Surrogate-model predictions for known or invented materials (not simulated directly).

When Ca14LaMg in P4/mmm, No. 123 is calculated with ML-r²SCAN (remark: probably metallic, and in good metals electrons carry most of the heat), the minimum lattice thermal conductivity is 0.404 W/(m K).